Values estimated by a neural network for known or invented materials (not simulated directly).

Calculations on the (10-10) surface of Mg6PtAg2 (P-3m1) with an ML model of the study of adsorption in HSE06+D4 (starting from r2SCAN's structures) yield an adsorption energy of sulfur from HSE06 with the D4 dispersion correction of -2.02 eV.
Calculations on Ag7 Al2 Cu7 Nd14 O17 Te14 (P-4m2) with ML-r2SCAN (remark: without LO-TO splitting) yield a top zone-centre optical mode of 589 cm^-1.
Calculations on the (0 0 1) facet of Ca1 Cd1 O6 Sn2 (P-1) with ML-r2SCAN yield an ionization potential (IP) of 5.85 eV.
Calculations on non-crystalline Al2O3-Nb2O5 (molar ratio 57:43) with ML-r2SCAN with HSE06's shift (remark: a learned potential made the glass; this method failed a lab check) yield a predicted Tauc optical gap of 4.37 eV.